Calculated results with some random noise added

[approximate HSE06] monoclinic ZrO2, Cl substituting for O and F at a site normally held by O on neighbouring sites: +1/0 level relative to the VBM = 5.1 eV
[approximate HSE06] zinc-blende GaAs (F-43m), N_As-V_Ga complex (remark: v_Ga can rearrange into a lower defect): binding energy (positive if they attract) (N_As(0) + v_Ga(-3) → N_As–v_Ga(-3)) = 0.43 eV
[approximate HSE06] HfZrO4 (Pc), 1NN complex of an interstitial H atom with one La atom in place of a host Hf atom, an ordered alloy: energy released by the reaction La_Hf(-1) + H_i(-1) → La_Hf–H_i(-2) = 0.8 eV
[approximate HSE06] orthorhombic Si2N2O, nearest-neighbor pair of substitutional B on the Si sublattice and an Al atom occupying a Si site: ε(+1/0) − E_V = 0.4 eV
[approximate HSE06] beta-Ga2O3, nearest-neighbour pair of the Zn_Ga substitutional defect and the In_Ga substitutional defect: binding energy for In_Ga(0) + Zn_Ga(+1) → In_Ga–Zn_Ga(+1) = 0.06 eV
[approximate HSE06] germanium, P_Ge-F_i complex: binding energy at E_F = the conduction band's bottom = 0.31 eV
[approximate HSE06] α-Al2O3 (R-3c), single F atom replacing O and one Hf atom in place of a host Al atom side by side: pair binding energy at total charge 0 = 1.33 eV
[approximate r2SCAN] Cu2O (Pn-3m), Ni migration by the interstitial mechanism, cuprite, charge 0 (remark: At the highest saddle the closed shell isn't the lowest electronic state): long-range migration barrier (in all three dimensions) = 0.99 eV
[approximate HSE06] cubic diamond (C), O on the C sublattice adjacent to the C_i defect: binding energy (positive if they attract) (between neutral defects) = 9.5 eV
[approximate HSE06] In0.5Ga0.5As, with In and Ga in alternate (001) planes (the real alloy is mostly random), vacancy left by a missing Ga atom immediately neighbouring Zn occupying one Ga site (remark: Zn_Ga–v_Ga(-2) is lower with its parts further apart; the host may rearrange around Zn_Ga–v_Ga(-2); Zn_Ga–v_Ga can rearrange into a lower defect; at or just beyond a band edge in HSE06): -2/-3 charge-state transition energy above the VBM = 1.17 eV
[approximate r2SCAN] hexagonal La2O3, Sb in interstitial configuration, q = -1: diffusion barrier (within the (0 0 1) plane) = 0.03 eV
[approximate HSE06] bulk 2H-MoS2, empty Mo lattice site adjacent to N occupying one S site (remark: N_S–v_Mo can rearrange into a lower defect): binding energy for all-neutral constituents = 0.53 eV
[approximate r2SCAN] zinc-blende ZnS, Sn_Zn-V_Zn pair carrying total charge 0: migration barrier (in all three dimensions) = 1.59 eV
[approximate HSE06] AlN (P63mc), Cl_int(+1), wurtzite: diffusion barrier (in all three dimensions) = 2.02 eV
[approximate HSE06] β-Si3N4, substitutional P on the Si sublattice next to a Ti_Si substitution (remark: some electrons of P_Si–Ti_Si(-3) may be the host's own; some electrons of P_Si–Ti_Si(-4) may be the host's own; P_Si–Ti_Si(-4) may not be converged): energy of the -3/-4 transition above the valence band top = 5.47 eV
[approximate HSE06] α-quartz SiO2, C replacing an O atom next to Zr in place of one Si atom (remark: C_O–Zr_Si(-1) has rearranged away from the named sites): 0/-1 charge-state transition energy above the VBM = 4.05 eV
[approximate r2SCAN] SiC, Te_Si-V_Si pair in charge state +1, 4H, unpaired electrons: 1: energy barrier for diffusion (excluding formation) (within the (0 0 1) plane) = 5.4 eV
[approximate HSE06] monoclinic HfO2, Nb on Hf's site next to Sr on Hf's site: thermodynamic charge transition level (-1/-2) from the valence band = 4.59 eV
[approximate HSE06] rhombohedral LaAlO3 (R-3c), vacancy on the La sublattice and the Sr-on-La substitution on neighbouring sites (remark: Sr_La–v_La(0) has rearranged away from the named sites; the host may rearrange around Sr_La–v_La(0); Sr_La–v_La(-2) has rearranged away from the named sites; the host may rearrange around Sr_La–v_La(-2)): E_C − ε(0/-2) = 4.51 eV
[approximate HSE06] In2O3, Hf substituting In and migrating via a In vacancy with charge -2, bixbyite: migration barrier (in all three dimensions) = 3.04 eV
[approximate HSE06] tetragonal SrTiO3 (I4/mcm), vacant Ti site beside La on the Sr site (remark: sensitive to the host's soft mode; the perfect host can distort, which the reference lacks; La_Sr–v_Ti can rearrange into a lower defect; v_Ti can rearrange into a lower defect): energy released by the reaction La_Sr(+1) + v_Ti(-4) → La_Sr–v_Ti(-3) = -0.23 eV
[approximate HSE06] wurtzite GaN, iron replacing a gallium atom paired with the gallium vacancy: pair binding energy (Fe_Ga(0) + v_Ga(-2) → Fe_Ga–v_Ga(-2)) = 0.2 eV
[approximate HSE06] zinc-blende ZnSe (F-43m), In on Zn's site next to a vacancy of Se: binding energy of the complex formed via In_Zn(+1) + v_Se(0) → In_Zn–v_Se(+1) = 1.27 eV
[approximate HSE06] hafnon, HfSiO4, La_Hf substitution next to a Si_Hf substitution (remark: the host may rearrange around Si_Hf(+2)): binding energy of the +2 complex = 0.74 eV